Surrogate-model predictions

compound  theory  remark  interfacial work of separation [J m-2]
LaPd3 (100)/InAs (100) interface  ML-estimated r2SCAN+rVV10  this method failed a lab check: work of separation  3.12
MoC (10-10)/ScNiBi (110) interface  ML-estimated r2SCAN+rVV10  this method failed a lab check: work of separation  2.92
hexagonal C (0001)/ZrTe (10-11) interface  ML-estimated r2SCAN+rVV10  -  0.71
Sn (100) deposited on rhenium trioxide-structured ReO3 (110)  ML-estimated r2SCAN+rVV10  this method has passed no lab check, and failed one on pairs that react  0.58
CaBr2 (010)/RbI (110) interface  ML-estimated r2SCAN+rVV10  -  0.22
LiPb (11-20)/InNbO4 (010) interface  ML-estimated r2SCAN+rVV10  this method failed a lab check: work of separation  1.2
YSF (0001)/InSe (0001) (P6_3/mmc) interface  ML-estimated r2SCAN+rVV10  -  0.3
Ag (111)/Zn (0001) interface  ML-estimated r2SCAN+rVV10  -  1.68
Cmcm SrSn(111) on P63/mmc Ti2GaC(0001)  ML-estimated r2SCAN+rVV10  -  2.36
Ta (110)/NbAu2 (10-10) interface  ML-estimated r2SCAN+rVV10  -  5.06
Ca2SnO4 (010)/InGaP2 (100) [zincblende (110)] interface  ML-estimated r2SCAN+rVV10  -  1.67
NbAu2 (10-10)/K2PtCl6 (110) interface  ML-estimated r2SCAN+rVV10  this method failed a lab check: work of separation  1.89
HfN (100)/NdHg (110) interface  ML-estimated r2SCAN+rVV10  -  1.82
cubic C (100)/CaF2 (110) interface  ML-estimated r2SCAN+rVV10  -  0.59
Cu (111)/BaI2 (001) interface  ML-estimated r2SCAN+rVV10  this method failed a lab check: work of separation  0.66
BaAg5 (0001)/Fe3C (010) interface  ML-estimated r2SCAN+rVV10  -  2.49